Machine-learning estimates, not calculations

| Compound | Functional | Remark | W_sep [J/m2] |
|---|---|---|---|
| Cu(111) on MoC(10−11) (tungsten carbide structure) | ML-predicted r2SCAN+rVV10 | this method has passed no lab check, and failed one on pairs that react | 3.14 |
| R-3m PtCoO2(0001) on Fm-3m Rb2Se(110) | ML-predicted r2SCAN+rVV10 | this method failed a lab check: work of separation | 1.72 |
| P-3m1 BaMg2P2(0001) on Cmcm CsCuO(110) | ML-predicted r2SCAN+rVV10 | - | 0.45 |
| P-3m1 Ag2F(10-10) on I4/mmm In(101) | ML-predicted r2SCAN+rVV10 | - | 1.49 |
| HfRu(111)/FeSe2(001) interface | ML-predicted r2SCAN+rVV10 | this method failed a lab check: work of separation | 3.01 |
| P-3m1 CaMg2As2(0001) on R-3m Bi2Se3(0001) | ML-predicted r2SCAN+rVV10 | - | 0.66 |
| Hf3Si2(111)/Ir2Si(100) interface | ML-predicted r2SCAN+rVV10 | - | 5.13 |
| Ti6O(0001)/Nb5Si3(110) interface | ML-predicted r2SCAN+rVV10 | - | 4.89 |
| Ni3S2(10-11)/MgAl2C2(0001) interface | ML-predicted r2SCAN+rVV10 | this method failed a lab check: work of separation | 1.41 |
| Ho(0001)/Mo2C(010) interface | ML-predicted r2SCAN+rVV10 | - | 4.08 |
| NiB(110)/TiRu(100) interface | ML-predicted r2SCAN+rVV10 | - | 5.4 |
| Mg(10-10)/K2PdCl4(100) interface | ML-predicted r2SCAN+rVV10 | this method failed a lab check: work of separation | 0.69 |